According to ML-r²SCAN+rVV10 with HSE06 band edges, a missing phosphorus atom in BeGa2GeP4 in P21/m (remark: further charges may be stable) has an E(+1/0) - E_VBM of 0.51 eV.
At the ML-HSE level, a chlorine atom occupying a sulfur lattice site in magnesium beryllium sulfide MgBe2S3 in Cc (remark: further charges may be stable) shows an E(+1/0) - E_VBM of 3.88 eV.